Output of a DFT surrogate for real and hypothetical materials:

ML-r2SCAN gives Au4RhGa (I4/mcm) a Drude plasma energy ħΩ_p of 4.81 eV. ML-r2SCAN predicts that BaSm2MnHPO2Cl2 (R3m) has a G of 26.6 GPa. ML-r2SCAN predicts that CaMoN2 (P21/m) has a formation energy from the elements of -0.92 eV atom⁻¹. ML-r²SCAN+rVV10 predicts that a film of F-43m AlP(100) on P42/nmc ZrO2(100), coincidence cell 2 (remark: this method failed a lab check) has an interface separation energy of 1.77 J m-2.